A fitted model's guesses for materials that may not exist (not first-principles results).

Crystal, Symmetry, System, Functional, Remark, Result
calciotantite (CaTa4O11), -, tellurium interstitial (Te_{i}), "an ML model of the study of a defect (r2SCAN, against HSE06's band edges)", further charges may be stable, "defect formation energy E_f (E_F at midgap, most favorable chemical potentials) 1.89 eV"
glassy Si0.6Ge0.24Al0.16O1.92, -, -, ML-r2SCAN+rVV10, a learned potential made the glass, formation energy E_f -2.67 eV/atom
"P31c Si3N4(10-10) on P21/m NbS3(10-1), fit 2", -, -, ML-r2SCAN+rVV10 with HSE06 band edges, -, VBM of the film relative to the substrate -0.98 eV
amorphous Sc0.6Ca0.4O1.3 on InGaP2, -, -, ML-r2SCAN with hybrid band edges, a learned potential made the glass; this method failed a lab check, CBM of the insulator relative to the semiconductor 1.87 eV
BaSrCrSnO6, F-43m, -, ML-r2SCAN+U, -, predicted bandgap 0.47 eV
Ti3CuC2As2, P3m1, -, ML-DFT-r2SCAN, -, predicted bandgap 0.00 eV
Ba4Nb2O9, P63/m, chlorine on the oxygen site (Cl_{O}), ML-r2SCAN with HSE06 band edges, further charges may be stable, (0/-) thermodynamic transition level above the valence band edge 4.15 eV
a-Y0.7Hf0.3ON0.43/InGaSb2 stack, -, -, ML-r2SCAN with hybrid band edges, a learned potential made the glass; this method failed a lab check, CBM of the insulator relative to the semiconductor 2.35 eV
V4CrC4, I4/m, (310) surface, ML-DFT-r2SCAN, -, E_vac − E_F 4.23 eV
"a-HfSiO4/crystalline NbRuC2 interface, interfacial oxygen 7 nm⁻²", -, -, ML-DFT-r2SCAN, a learned potential made the glass, work of separation W_sep without relaxation 1.38 J/m2
Ba3U2O9, R-3c, uranium vacancy (V_{U}), ML-r2SCAN with HSE06 band edges, further charges may be stable, (0/-) thermodynamic transition level above the valence band edge 1.66 eV
Na2GaIO6, P21/c, -, ML-DFT-r2SCAN, -, CBM effective mass 0.37 mₑ
La24Ti5Al5Sn2, Immm, -, ML-DFT-r2SCAN, -, ΔH_f -0.18 eV/atom
a-SiO2/crystalline WZrN2 interface, -, -, ML-DFT-r2SCAN, a learned potential made the glass; this method failed a lab check, metal gate effective work function 4.40 eV
a-SiO₂-Al₂O₃-La₂O₃ (molar ratio 89.5:7.7:2.8), -, -, ML-DFT-r2SCAN, a learned potential made the glass, energy of formation -2.98 eV/atom
"glassy GeScYOxNy (Ge:Sc:Y = 67:18:15, O:N = 95:5)", -, -, ML-DFT-r2SCAN, a learned potential made the glass, predicted gap with tail states 3.46 eV